# A fitted model's guesses for known or invented materials (not calculations)

We ran ML-r²SCAN+rVV10 on CdBe3Se4 in I-42m and found that its shear modulus is 39 GPa.
When cubic Ca-Ag-Bi compound CaAg4Bi in F-43m, No. 216 is calculated with ML-r²SCAN, the energy of formation is -0.2 eV per atom.
When glassy Nb2O5-ZrO2 (molar ratio 53.8:46.2) is calculated with ML-r²SCAN+rVV10 (remark: a learned potential made the glass), the density is 4.6 g/cm³.
We ran ML-r²SCAN+rVV10 on orthorhombic CdLaAgSeS2 in Cmcm, No. 63 (remark: without LO-TO splitting) and found that its top optical phonon is 280 cm⁻¹.